Surrogate-model predictions

| crystal | method | remark | work of separation [J/m²] |
|---|---|---|---|
| P21/m TaSe3(001) on P63/mmc Mg(10-10) | surrogate r2SCAN+rVV10 | - | 1.1 |
| ErMg(100) on top of MgIn2S4(100) | surrogate r2SCAN+rVV10 | this method failed a lab check: work of separation | 3.5 |
| NdS(100) on top of NaF(100) | surrogate r2SCAN+rVV10 | this method failed a lab check: work of separation | 0.5 |
| As2Se3(010) on top of Xe(110) | surrogate r2SCAN+rVV10 | - | 0.2 |
| Mo3Ge(110) on top of Cu2ZnSiTe4(110) | surrogate r2SCAN+rVV10 | this method failed a lab check: work of separation | 2.7 |
| Pt2Si(100) on top of NaNO3(11-20) | surrogate r2SCAN+rVV10 | this method failed a lab check: work of separation | 0.5 |
| Ti2GaC(0001) on top of Ba2BiSbO6(10-11) | surrogate r2SCAN+rVV10 | this method failed a lab check: work of separation | 4.2 |
| TaSi2(10-10) on top of InSb(100) | surrogate r2SCAN+rVV10 | this method failed a lab check: work of separation | 1.8 |
| Au(100) on top of tetragonal HfO2(001) | surrogate r2SCAN+rVV10 | this method failed a lab check: work of separation | 0.7 |
| P4/mbm YB4(100) on I4/mmm Dy2O2Te(102) | surrogate r2SCAN+rVV10 | this method failed a lab check: work of separation | 1.9 |
| R-3 ZnTiO3(0001) on P63/mmc BN(0001) | surrogate r2SCAN+rVV10 | - | 0.5 |
| SrO(110) (rock salt type)/Au(111) interface | surrogate r2SCAN+rVV10 | this method failed a lab check: a work of adhesion's change between two substrates | 1.1 |
| P63mc BeO(10-10) on P-31m SrSb2O6(11-20) | surrogate r2SCAN+rVV10 | - | 1.1 |
| P213 RhSi(111) on Fm-3m Tl2PtCl6(111) | surrogate r2SCAN+rVV10 | this method failed a lab check: work of separation | 1.2 |
| Cr3C2(001) on top of MgB2(10-10) | surrogate r2SCAN+rVV10 | - | 5.1 |
| Nb5N6(0001) on top of NiTiO3(0001) | surrogate r2SCAN+rVV10 | this method failed a lab check: work of separation | 4.1 |
| Ca2Nb2O7(110) on top of TiO2(101) (I41/amd) | surrogate r2SCAN+rVV10 | - | 1 |
| P63/mmc Be(0001) on P63/mmc Zr3Al3C5(0001) | surrogate r2SCAN+rVV10 | - | 2.6 |
| IrO2(100) on top of CsHgF3(100) | surrogate r2SCAN+rVV10 | this method failed a lab check: work of separation | 1.6 |
| V(100) on top of CuS2(110) | surrogate r2SCAN+rVV10 | - | 5.3 |
| TaMoN(001) on top of RhSi(100) | surrogate r2SCAN+rVV10 | - | 1.8 |
| CrO2(100) on top of Ta2B(001) | surrogate r2SCAN+rVV10 | - | 3.8 |
| PdCoO2(0001) on top of Nb5N6(0001) | surrogate r2SCAN+rVV10 | - | 4.1 |
| cubic CdSe(110) on top of Sc2Te3(001) | surrogate r2SCAN+rVV10 | - | 0.9 |
| Pm-3m TiIr3(100) on Cmcm ZrGe2(010) | surrogate r2SCAN+rVV10 | - | 5.6 |
| P63/mmc Re(0001) on Fm-3m Al(100) | surrogate r2SCAN+rVV10 | - | 4.3 |
| AlB2-type YSi2(11-20) on top of LuPd(100) | surrogate r2SCAN+rVV10 | - | 2.5 |
| ZrSiO4(110) on top of MgH2(100) | surrogate r2SCAN+rVV10 | - | 2.1 |
| HfSi(210) on top of MgS(100) | surrogate r2SCAN+rVV10 | this method failed a lab check: work of separation | 1 |
| P63/mcm Sc5Ge3(10-10) on Pm-3m ScRh3(100) | surrogate r2SCAN+rVV10 | - | 4.7 |
| NaF(001) (rock salt type)/Sr(111) interface | surrogate r2SCAN+rVV10 | this method failed a lab check: a work of adhesion's change between two substrates | 0.3 |
| P63/mmc Ti2AlC(0001) on R-3m Sr3P2O8(01-12) | surrogate r2SCAN+rVV10 | this method failed a lab check: work of separation | 1.4 |